ML-r2SCAN predicts that the ZnTe(110)/ScCo interface has an interfacial energy γ of 0.14 J m-2.
ML-HSE06 + spin-orbit coupling predicts that In<sub>0.9375</sub>Al<sub>0.0625</sub>As<sub>0.1875</sub>P<sub>0.8125</sub>/Hg<sub>0.3125</sub>Zn<sub>0.6875</sub>Se grown on InP(001) (remark: this method failed a lab check) has a VBM of In<sub>0.9375</sub>Al<sub>0.0625</sub>As<sub>0.1875</sub>P<sub>0.8125</sub> relative to Hg<sub>0.3125</sub>Zn<sub>0.6875</sub>Se of 0.16 eV.
ML-r2SCAN predicts that SrScAg2 (Amm2) has an estimated energy band gap of 0.00 eV.
ML-r²SCAN+rVV10 predicts that Fe(H2AsO2)3 (R-3) has a hole effective mass m<sub>h</sub>* of 4.1 m₀.
ML-r2SCAN gives LiZn3Hf4Tc16 (P-4m2) a bulk modulus B<sub>0</sub> of 231 GPa.
ML-r²SCAN+rVV10 gives TiN(001) in contact with BaO(110) (rock salt structure) (remark: this method failed a lab check) an interfacial cleavage energy of 1.14 J m-2.
ML-r2SCAN predicts that tantalum oxide phosphate (Cc) (remark: without LO-TO splitting) has an ω<sub>max</sub>(Γ) of 1184 cm⁻¹.
ML-r²SCAN+rVV10 with HSE06 band edges gives monolayer SnS2 on As(01-12) (remark: this method failed a lab check) an electron injection barrier of 0.22 eV.